Estimates, from a fitted model

# ML-estimated average atomic volume [Å³]; ML-estimated Debye temperature [K]; ML-estimated bulk modulus B [GPa]; ML-estimated room-temperature thermal conductivity [W/(m K)]; ML-estimated formation enthalpy [eV per atom]
Dy2Be2Ge0.3Si0.7O7: 10.8 565 176 3.70 -3.4
SmMo₆S₈: 18.1 337 99 2.07 -1.0
K₄V₂H₂O₅F₈: 14.4 277 24.7 1.21 -2.5
NaH3CSO4: 11.4 325 21.4 1.12 -1.2
KEu₄C₃Cl₃N₆: 18.9 248 44.7 2.58 -1.4
Ia-3 Ho0.4Gd1.6O3: 15.6 372 138 5.3 -3.8
NaAs₄ClO₆: 16.6 271 26.4 2.29 -1.5
Al₃V₂H₁₄S₁₅F₃: 15.5 287 18.9 1.65 -0.8
ZrZnNi₂: 14.1 306 142 19.4 -0.42
NdTaSe₄: 25 198 60 1.00 -1.4
Ca₃Fe₄Te₄H₄Br₄: 22 184 25.2 1.59 -0.9
BeCr₆Fe₄Si₂O₁₈: 9.9 623 193 4.07 -2.3
Er₃ZrPt₅: 19.2 233 149 10.4 -1.2
Sr₃Ag₂₀Te₁₃: 26 151 47.2 0.255 -0.43
ClO3Br5: 25 125 9.3 1.19 -0.04
LiTbO2: 13.1 426 108 3.78 -3.2
Sb₆CdS₈Cl₄: 25 192 24.9 0.74 -0.54
GaH₃NCl₃: 17.7 215 12.4 1.45 -0.9
GaAs₅H₁₆N₂O₁₄: 10.3 317 23.2 1.19 -1.0
HTaCuO4: 10.6 381 104 3.24 -2.0
CsNa₄Co₃H₄IN₂: 17.1 239 28.5 1.26 -0.47
NaTe₄O₃N₂H₄Br: 18.2 186 19.3 0.78 -0.59
Eu2Si2O7: 13.0 429 129 4.99 -3.4
CoH₁₇S₂N₅BrO₄: 9.7 323 21.1 1.30 -0.52
Eu₃In: 37 145 19.9 1.91 -0.43
KZnO₃S₃N₃: 17.3 254 20.7 1.44 -0.64
Rb3Ba2Se11: 33 159 19.5 0.63 -1.1
BrLa₆N₂.₇₆O₀.₂₄S₄: 23 257 68 1.69 -2.3
RbSi2: 29 261 24.0 2.35 -0.12
B₄Pd₃Sc: 10.9 437 204 19.1 -0.52
BaDy2Mn2O7: 12.7 412 139 2.32 -3.1
ZnFe2Bi2O7: 13.0 332 107 2.59 -1.5